Task: estimate the ML-r2SCAN+rVV10 result for amorphous Ta82Al13Co5 oxide (remark: a learned potential made the glass).
Answer: bond length (mean) 1.939 angstrom